film of hexagonal Co(10-10) on ZnSiAs2(100)
functional: ML-r2SCAN+rVV10
remark: this method failed a lab check
W_sep: 2.30 J/m²

film of V2AlC(0001) on BaMg2Bi2(0001)
functional: ML-r2SCAN+rVV10
remark: this method failed a lab check
W_sep: 2.17 J/m²